Crystal; Symmetry; Case; Theory; Result
tetragonal Be3Hf2O7; P-421m; -; ML-evGW0; estimated band gap E_g 6.92 eV
tetragonal CoNi2Pt; I-4m2; (100) face; ML-DFT-r2SCAN; work function φ 4.80 eV
trigonal Ti6S; P-31m; (10-10) face; ML-DFT-r2SCAN; work function φ 3.44 eV
tetragonal SnSrN2; I-42d; (101) face; ML-DFT-r2SCAN; ionization potential 3.04 eV